Surrogate-model predictions

ML-r²SCAN+rVV10 gives P-421c Pd4Se(001) on R-3m HgIn(10-14) a work per unit area to separate the interface into two free surfaces of 3.04 J m⁻². ML-r²SCAN+rVV10 predicts that Pm-3m Cu3Au(111) on P6/mmm ScB2(10-11) has a work per unit area to separate the interface into two free surfaces of 3.02 J m⁻². ML-r²SCAN+rVV10 predicts that a film of B2 TiRe(110) on cubic CdSe(110) (remark: this method failed a lab check: work of separation) has a work per unit area to separate the interface into two free surfaces of 2.34 J m⁻². ML-r²SCAN+rVV10 predicts that a film of fluorite CaF2(111) on cubic Li2Se(111) has a work per unit area to separate the interface into two free surfaces of 0.34 J m⁻². ML-r²SCAN+rVV10 gives a film of cubic SrTiO3(100) on tetragonal Cu2ZnSnSe4(100) a work per unit area to separate the interface into two free surfaces of 0.42 J m⁻². ML-r²SCAN+rVV10 gives Cmcm NiB(010) on I-4 ZnAl2Te4(100) (remark: this method failed a lab check: work of separation) a work per unit area to separate the interface into two free surfaces of 0.72 J m⁻². ML-r²SCAN+rVV10 predicts that a film of tetragonal NbAs(001) on fluorite CaF2(111) (remark: this method failed a lab check: work of separation) has a work per unit area to separate the interface into two free surfaces of 1.06 J m⁻². ML-r²SCAN+rVV10 predicts that a film of orthorhombic Co2Si(101) on hexagonal InN(10-10) (remark: this method failed a lab check: work of separation) has a work per unit area to separate the interface into two free surfaces of 2.74 J m⁻². ML-r²SCAN+rVV10 gives Pm-3m TiRe(100) on Fm-3m AgCl(100) (remark: this method failed a lab check: work of separation) a work per unit area to separate the interface into two free surfaces of 2.29 J m⁻². ML-r²SCAN+rVV10 predicts that a film of hexagonal Pr(0001) on TiO2(100) (P42/mnm) (remark: this method failed a lab check: work of separation) has a work per unit area to separate the interface into two free surfaces of 1.91 J m⁻². ML-r²SCAN+rVV10 predicts that a film of cubic Rb2TeCl6(100) on cubic Cs2PbCl6(100) has a work per unit area to separate the interface into two free surfaces of 0.45 J m⁻². ML-r²SCAN+rVV10 gives a film of β-Mn-type Mo3Al2C(100) on β-Mo2N(001) a work per unit area to separate the interface into two free surfaces of 4.34 J m⁻². ML-r²SCAN+rVV10 gives a film of rhombohedral Y2C(0001) on cubic TmMg(100) a work per unit area to separate the interface into two free surfaces of 1.99 J m⁻². ML-r²SCAN+rVV10 predicts that a film of orthorhombic IrSi(011) on L10 NbIr(101) has a work per unit area to separate the interface into two free surfaces of 3.9 J m⁻². ML-r²SCAN+rVV10 gives Fddd TiGe2(010) on F-43m CdS(100) (remark: this method failed a lab check: work of separation) a work per unit area to separate the interface into two free surfaces of 1.38 J m⁻². ML-r²SCAN+rVV10 gives Zn(0001) on Zr-ended SrZrO3(010) (orthorhombic perovskite structure) (remark: this method failed a lab check: a work of adhesion's change between two substrates) a reversible work per unit area to separate the interface into two free surfaces of 0.81 J m⁻². ML-r²SCAN+rVV10 predicts that P6/mmm LaCu2(10-11) on P42/n Zr3Ge(100) has a work per unit area to separate the interface into two free surfaces of 2.52 J m⁻². ML-r²SCAN+rVV10 predicts that a film of cubic LaH2(111) on cubic V3Ge(100) has a work per unit area to separate the interface into two free surfaces of 2.22 J m⁻². ML-r²SCAN+rVV10 predicts that Ta(110)/V-terminated V3Si(001) (remark: this method has passed no lab check, and failed one on pairs that react) has a reversible work per unit area to separate the interface into two free surfaces of 4.47 J m⁻². ML-r²SCAN+rVV10 gives Fm-3m VH2(110) on I4/mmm SnF4(001) (remark: this method failed a lab check: work of separation) a work per unit area to separate the interface into two free surfaces of 1.74 J m⁻². ML-r²SCAN+rVV10 predicts that a film of tetragonal WSi2(001) on cubic ZnSe2(100) (remark: this method failed a lab check: work of separation) has a work per unit area to separate the interface into two free surfaces of 1.38 J m⁻². ML-r²SCAN+rVV10 gives a film of cubic YB6(110) on rhombohedral BiFeO3(11-20) (remark: this method failed a lab check: work of separation) a work per unit area to separate the interface into two free surfaces of 2.83 J m⁻². ML-r²SCAN+rVV10 predicts that R-3 CrI3(0001) on P-3m1 MgAl2C2(0001) has a work per unit area to separate the interface into two free surfaces of 0.48 J m⁻². ML-r²SCAN+rVV10 predicts that a film of tetragonal V8N(100) on cubic BaZrO3(100) (remark: this method failed a lab check: work of separation) has a work per unit area to separate the interface into two free surfaces of 2.3 J m⁻². ML-r²SCAN+rVV10 predicts that Cd(0001)/SnO2(101) (remark: this method failed a lab check: a work of adhesion's change between two substrates) has a reversible work per unit area to separate the interface into two free surfaces of 1.15 J m⁻². ML-r²SCAN+rVV10 gives a film of orthorhombic RuB2(001) on tetragonal Hf2Si(001) a work per unit area to separate the interface into two free surfaces of 4.72 J m⁻². ML-r²SCAN+rVV10 gives a film of tetragonal Dy2O2Te(101) on hexagonal ZnS(10-10) [4H polytype] a work per unit area to separate the interface into two free surfaces of 0.95 J m⁻². ML-r²SCAN+rVV10 gives a film of rhombohedral Ge4As2Te7(0001) on rhombohedral MgPSe3(0001) a work per unit area to separate the interface into two free surfaces of 0.23 J m⁻². ML-r²SCAN+rVV10 gives a film of hexagonal Tb(0001) on hexagonal BaAg5(11-21) a work per unit area to separate the interface into two free surfaces of 2.18 J m⁻². ML-r²SCAN+rVV10 predicts that a film of cubic CoGa(110) on hexagonal MoS2(0001) (remark: this method failed a lab check: work of separation) has a work per unit area to separate the interface into two free surfaces of 0.73 J m⁻². ML-r²SCAN+rVV10 predicts that a film of cubic Mo3Ge(111) on orthorhombic Mo2C(101) has a work per unit area to separate the interface into two free surfaces of 5.12 J m⁻². ML-r²SCAN+rVV10 predicts that a film of tetragonal Nb5Ge3(110) on CsCl-type NdCd(100) has a work per unit area to separate the interface into two free surfaces of 2.97 J m⁻².